crystal, symmetry, case, method, remark, result
film of Cu (111) on LiCl (110), -, -, ML-r²SCAN+rVV10 with HSE06 band edges, -, electron barrier 3.9 eV
C8H9BrO2, Pnma, -, ML-r²SCAN+rVV10, without LO-TO splitting, highest zone-center phonon 3183 cm-1
CaMg2PtAs2(1 1 0), I-42d, -, ML-r²SCAN, -, surface energy 0.8 J/m2
Rb3ZnPt2O9, P-3m1, -, ML-r²SCAN, -, shear modulus 54 GPa
Zr2GaCo4P4, C2, -, ML-r²SCAN, -, shear modulus 98 GPa
Rb6Si2O7, P2_1/c, -, ML-r²SCAN, -, electron effective mass 0.5 m_e
MnW2O6, Cc, -, ML-r²SCAN+U, without LO-TO splitting, highest zone-center phonon 880 cm-1
C14H28N4O18S2V2, P-1, -, ML-r²SCAN+rVV10, -, shear modulus 11 GPa
SiO2-La2O3-Al2O3-Sc2O3 glass (molar ratio 62.1:30.3:3.4:4.1), -, -, an ML model of a learned potential, -, density 4.4 g/cm³
NaCu2AcF8, I422, at 300 K, ML-r²SCAN, -, isotopically pure lattice thermal conductivity 1.6 W/(m K)
SiO2-Al2O3-Na2O glass (molar ratio 66.7:22.7:10.7), -, -, ML-r²SCAN+rVV10, a learned potential made the glass, Young's modulus 72 GPa
Be2Si2Bi3P, C2, -, ML-HSE, -, estimated band gap 0.7 eV
WO3(0 1 0), Cmcm, from the bulk band edges, ML-r²SCAN, -, ionization potential 8.1 eV
AlB2P3, Imm2, Al self-interstitial, ML-HSE, further charges may be stable, transition level above valence band (+1/0) 1.4 eV
Sc5Pb3/AlGaSb2 (001) interface, -, -, ML-r²SCAN, -, interface energy -0.3 J/m²
SrF2 (110) on CuSbS2 (001), -, -, ML-r²SCAN+rVV10 with HSE06 band edges, -, valence offset (film less substrate) -3.8 eV
Al4IrF15, R-3c, interstitial H, ML-HSE, further charges may be stable, transition level above valence band (+1/0) 2.8 eV
NbH2/4H-SiC (0001) interface, -, -, ML-r²SCAN, -, interface energy 1.3 J/m²
Lu2O2(SO4), C2/c, -, ML-r²SCAN, -, electron effective mass 0.8 m_e
amorphous Si70Mg25Ti5 oxynitride with 25% N, -, -, ML-r²SCAN, a learned potential made the glass, formation energy -2.4 eV/atom
Ta2O5-SiO2-Al2O3 glass (molar ratio 33.6:43.8:22.7), -, -, ML-r²SCAN, a learned potential made the glass, formation energy -3.0 eV/atom
Pt3Ag2, R-3m, -, ML-r²SCAN, -, shear modulus 60 GPa
NbFeCoGe, F-43m, -, ML-r²SCAN, -, estimated band gap 0.0 eV
FrGeF5, Cmmm, -, ML-DD-RSH-CAM, -, estimated band gap 11.1 eV
CsSc3Ir2Sn, I4/mmm, -, ML-r²SCAN, -, formation energy -0.8 eV/atom
AgCsTiS3, P2_1/m, -, ML-r²SCAN, -, estimated band gap 0.7 eV
Sr3PbI2Cl6, C2, -, ML-r²SCAN+rVV10, -, estimated band gap 4.3 eV
NaSbO3/CaSnO3 on LaAl0.5Ga0.5O3(001), -, -, an ML model of a dielectric-dependent hybrid with spin–orbit coupling, this method failed a lab check, hole barrier from the first layer into the second -0.2 eV
YFe4As2(2 2 1), P4_2/mnm, -, ML-r²SCAN, -, surface energy 1.3 J/m2
ScTiNbB6(10-12), P6mm, -, ML-r²SCAN, -, work function 4.1 eV
BaSr11, P4/mmm, "neutral Ba vacancy, Ba-rich limit", ML-r²SCAN, -, formation energy 1.0 eV
Sr4SbAsO(0 0 1), I4mm, from the bulk band edges, ML-r²SCAN, -, ionization potential 3.7 eV